ML-r2SCAN predicts that Cu3Mg2RuO6 (C2/m) has a m_h* of 3.7 mₑ.
ML-r2SCAN gives spinel CdSc2Se4 a m_h* of 0.70 mₑ.
ML-r2SCAN+rVV10 gives Tl2HfI2F4 (P422) a m_h* of 0.84 mₑ.
ML-r2SCAN+U gives FrV(TeO4)2 (P-3) a m_h* of 9.3 mₑ.
ML-r2SCAN+rVV10 predicts that Cs4Ga2S5 (P-1) has a m_h* of 9.2 mₑ.
ML-r2SCAN+rVV10 predicts that K2PbGeCl6 (Fmm2) has a m_h* of 0.256 mₑ.
ML-r2SCAN+U predicts that Cs2K3Mo10Cl35O10 (C2/c) has a m_h* of 18.8 mₑ.
ML-r2SCAN+rVV10 predicts that Fr2TlV2Bi3N8 (P-1) has a m_h* of 2.31 mₑ.
ML-r2SCAN gives MnEr2Se4 (I-42m) a m_h* of 1.28 mₑ.
ML-r2SCAN gives La(SH)2Cl (P2_1/m) a m_h* of 1.13 mₑ.
ML-r2SCAN predicts that Rb2PbGa2O6 (C2/m) has a m_h* of 3.7 mₑ.
ML-r2SCAN+rVV10 predicts that KBiS2 (R-3m) has a m_h* of 1.54 mₑ.
ML-r2SCAN+rVV10 gives ScB3S6 (P21/c) a m_h* of 1.48 mₑ.
ML-r2SCAN+rVV10 predicts that C11H16N2O5Se (P-1) has a m_h* of 8.6 mₑ.
ML-r2SCAN+rVV10 predicts that NdSeCl (P2_1/c) has a m_h* of 0.79 mₑ.
ML-r2SCAN+rVV10 gives C6H5I3KNO5Ru (P-1) a m_h* of 6.9 mₑ.